crystal; symmetry; functional; electron polaron binding [meV]
YPO3; R3m; ML-r2SCAN meta-GGA; 175
BaAl2SiS6; No. 1; ML-r2SCAN meta-GGA; 63
Li2TaN2F; No. 59; ML-r2SCAN meta-GGA; 152
thallium cobalt niobium selenide (TlCoNbSe3); No. 160; ML-r2SCAN meta-GGA; 20
scandium indium oxide (ScInO3); No. 36; ML-r2SCAN+rVV10 and r2SCAN; 106
BaSm2PtO5; P4/mbm; ML-r2SCAN meta-GGA; 122
silver beryllium aluminum selenide (AgBeAlSe3); No. 156; ML-r2SCAN meta-GGA; 19
lithium indium aluminum selenide (LiInAl4Se8); No. 5; ML-r2SCAN meta-GGA; 25